# ML estimates for known or invented materials (not calculations)

Calculations on amorphous Si20As21Te36Se23 (at.%) with ML-r²SCAN+rVV10 (remark: a learned potential made the glass) yield a density of 4.4 g/cm³.
With ML-r²SCAN+rVV10, we obtain for amorphous B77Y23 oxide (remark: a learned potential made the glass) a density of 3.0 g/cm³.
Calculations on amorphous Fe68K17Co15 (at.%) with ML-r2SCAN (remark: a learned potential made the glass) yield a density of 5.7 g/cm³.
Calculations on amorphous Hf0.95Ta0.05O1.601N0.283 with ML-r²SCAN+rVV10 (remark: a learned potential made the glass) yield a density of 9.7 g/cm³.